Machine-learned estimates follow: all values approximate what the named method would give, and none is a calculation or measurement. Some random noise has been added.

We report the surrogate r2SCAN relaxed interfacial work of separation for the In(101)-on-Hf-terminated orthorhombic perovskite-type SrHfO₃(101) interface carrying fluorine at 3.0 atoms per nm² (remark: not checked against measurements) as 0.7 J/m2.
Our surrogate HSE06 estimate of the binding energy of the complex (positive means attraction) for neutral defects for Mo on Si's site next to interstitial Hf in diamond cubic Si (Fd-3m) is 2.71 eV.
For reference, the surrogate HSE06 pairing energy for neutral defects (energy released on pairing) for Cd on Hf's site next to interstitial N in HfSiO4 (I41/amd) is about 2.66 eV.
The short answer is that the surrogate HSE06 Eb (> 0 is attractive) for neutral pair from neutral constituents for a substitutional La atom complexed with a substitutional vanadium atom in diamond-cubic germanium is 2.37 eV.
Estimated interfacial segregation energy for the Li_i defect in the interfacial region of NbRh₃ (relaxed from COD 1539040)/Si(100) (remark: an idealized interface) (surrogate r2SCAN): about -0.73 eV.
Checked the surrogate HSE06 pair binding energy (energy cost of separating the pair) for neutral defects for the $\mathrm{Ta_{i}}$–$\mathrm{W_{Si}}$ complex in Si-I and got 2.2 eV.
The value we adopt for the surrogate HSE06 Eb (neutral defects, energy cost of separating the pair) of Sc_Ga–Sr_Ga in alpha-GaN is 0.2 eV.
For niobium at a site normally held by W as a nearest neighbour of selenium substituting for S in 1L-WS₂, surrogate HSE06 gives the binding energy (cost of moving the two defects far apart, all species neutral) as 0.51 eV.
In this work, the relaxed separation work (lower of the values for leaving the impurity on the film or on the substrate) for the interface between In(101) and HfO₂(001) (tetragonal zirconia type) containing 0.93 ML of manganese (remark: not checked against measurements) at the surrogate r2SCAN level is about 0.7 J/m2.
For the binding energy of the complex for neutral defects (positive = bound) for W_Si–Ni_i in diamond cubic silicon (Fd-3m, no. 227), the surrogate HSE06 value is 2.8 eV.
Within the surrogate HSE06 approximation, the total cluster binding energy for the vacancy-dopant cluster Mg3AsV in diamond cubic elemental silicon (Fd3̄m, cubic) (remark: all defects neutral) takes the value about 6.4 eV.
We report the surrogate HSE06 E_b (neutral pair from neutral constituents, positive = bound) for Sc on Si's site next to interstitial Cr in zinc-blende SiGe (F-43m, an ordered alloy) as 1.6 eV.
